crystal & space group & case & theory & remark & result \\
\hline
interface of In$_{0.3125}$Ga$_{0.6875}$As$_{0.75}$P$_{0.25}$ with Si$_{1-x}$Ge$_x$ (x = 0.21875) (substrate: Si$_{0.375}$Ge$_{0.625}$(001)) & - & - & ML-HSE06 with spin–orbit coupling & this method failed a lab check & barrier height for electrons going from the first layer to the second layer -0.31 eV \\
amorphous Ge–Si–Sb–Te–Se (15 at.% Ge, 14 at.% Si, 10 at.% Sb, 17 at.% Te and 44 at.% Se) & - & - & ML-r²SCAN+D3 & a learned potential made the glass & estimated E$_g$ (without band tails) 1.56 eV \\
ordered In$_{0.5}$Ga$_{0.5}$P & P-4m2, tetragonal & terbium on the indium site, defect formation energy minimized over growth conditions & ML-r²SCAN with HSE06 band edges & further charges may be stable & E$_{form}$ (E$_F$ at midgap) 1.94 eV \\
amorphous Pr2Zr2O7 on GaN & - & - & ML-r²SCAN with hybrid band edges & a learned potential made the glass; this method failed a lab check; 4f levels left out & barrier height for electrons going from the semiconductor to the insulator 1.57 eV \\